Calculated results with some random noise added

approximate HSE06 hybrid DFT gives La on Al's site next to Mg on Al's site in α-Al2O3 (R-3c) a transition level above valence band (0/-1) of 2.02 eV.

approximate HSE06 hybrid DFT gives the complex formed by a S-for-O substitution and a W-for-Hf substitution (SO–WHf) in m-HfO2 (remark: a level of S_O–W_Hf may be missing) a binding energy (positive if they attract) (S_O(0) + W_Hf(+2) → S_O–W_Hf(+2)) of 0.37 eV.

approximate HSE06 hybrid DFT gives a vacancy of As next to a vacancy of Ga in CuAu-I ordered InGaAs2 (P-4m2) (an ordered alloy) a transition level above valence band (0/-2) of 0.11 eV.

approximate HSE06 hybrid DFT predicts that N on O's site next to Sc on Hf's site in HfZrO4 (Pc) (an ordered alloy) has a binding energy (positive if they attract) (N_O(+2) + Sc_Hf(-1) → N_O–Sc_Hf(+1)) of 0.99 eV.

approximate HSE06 hybrid DFT gives the complex formed by C on the Si site and a Cl-for-C substitution (CSi–ClC) in 4H-SiC (P63mc) (remark: C_Si–Cl_C can rearrange into a lower defect) a transition level below conduction band (+2/+1) of 1.47 eV.

approximate HSE06 hybrid DFT predicts that As on Ge's site next to Sb on Ge's site in diamond-cubic Ge (Fd-3m) has a binding energy (positive if they attract) (As_Ge(+1) + Sb_Ge(+1) + 2 e⁻ → As_Ge–Sb_Ge(0)) of -0.33 eV.

approximate HSE06 hybrid DFT gives Mg on Si's site next to Sn on Si's site in alpha-quartz SiO2 (P3221) (remark: the host may rearrange around Mg_Si–Sn_Si(0); the host may rearrange around Mg_Si(0)) a binding energy (positive if they attract) (between neutral defects) of 1.97 eV.

approximate HSE06 hybrid DFT gives the complex formed by a Sc-for-Zr substitution and a Ta-for-Zr substitution (ScZr–TaZr) in monoclinic ZrO2 a transition level below conduction band (+1/0) of 5.09 eV.

approximate HSE06 hybrid DFT gives the complex formed by a Si-for-Sc substitution and a Zr-for-Sc substitution (SiSc–ZrSc) in cubic Sc2O3 (Ia-3) a transition level below conduction band (0/-1) of 0.15 eV.

approximate HSE06 hybrid DFT predicts that the complex formed by a Cl-for-S substitution and a Re-for-Mo substitution (ClS–ReMo) in 2H-MoS2 (P63/mmc) (remark: the donor level of Re_Mo is probably too deep) has a binding energy (positive if they attract) (between neutral defects) of 0.66 eV.

approximate HSE06 hybrid DFT gives the complex formed by a Sr-for-La substitution and an Y-for-La substitution (SrLa–YLa) in A-La2O3 a binding energy (positive if they attract) (between neutral defects) of 0.13 eV.

approximate HSE06 hybrid DFT predicts that the complex formed by a F-for-O substitution and a Si-for-Ga substitution (FO–SiGa) in monoclinic Ga2O3 has a binding energy (positive if they attract) (F_O(+1) + Si_Ga(+1) → F_O–Si_Ga(+2)) of -0.76 eV.

approximate HSE06 hybrid DFT predicts that the complex formed by a Mg-for-B substitution and the H interstitial (Mg_{B}–H_{i}) in h-BN (P63/mmc) has a transition level above valence band (+1/0) of 0.38 eV.

approximate r2SCAN meta-GGA gives V_{B}-mediated La_{B} diffusion in BAs (F-43m) (zinc-blende, q = -3) a migration barrier (in all three dimensions) of 3.32 eV.

approximate HSE06 hybrid DFT gives the complex formed by substitutional P and substitutional Zn (PSi–ZnSi) in diamond cubic Si (Fd-3m) (remark: at or just beyond a band edge in HSE06) a transition level above valence band (+1/0) of -0.65 eV.

approximate r2SCAN meta-GGA predicts that interstitial Au diffusion in SiGe (F-43m) (ordered zinc-blende, q = -1) has a migration barrier (in all three dimensions) of 0.88 eV.

approximate HSE06 hybrid DFT gives the complex formed by an O self-interstitial and an O self-interstitial (O_{i}–O_{i}) in bixbyite In2O3 (Ia-3) a transition level below conduction band (+2/+1) of 2.07 eV.

approximate HSE06 hybrid DFT predicts that Li on Al's site next to a vacancy of N in wurtzite AlN (P63mc) has a transition level above valence band (0/-1) of 2.48 eV.

approximate HSE06 hybrid DFT gives the complex formed by a C-for-N substitution and a S-for-N substitution (CN–SN) in α-GaN a transition level above valence band (+1/0) of 0.5 eV.

approximate HSE06 hybrid DFT gives Cu on Zn's site next to N on O's site in wurtzite ZnO (P63mc) a transition level above valence band (+2/0) of 0.97 eV.

approximate HSE06 hybrid DFT predicts that N on O's site next to Sn on In's site in InGaZnO4 (P2/m) (an ordered alloy) has a binding energy (positive if they attract) (Fermi level at the conduction band's bottom) of 0.74 eV.

approximate r2SCAN meta-GGA predicts that interstitial N diffusion in ZnSe (F-43m) (zinc-blende, q = 0, unpaired electrons: 1) has a migration barrier (in all three dimensions) of 1.69 eV.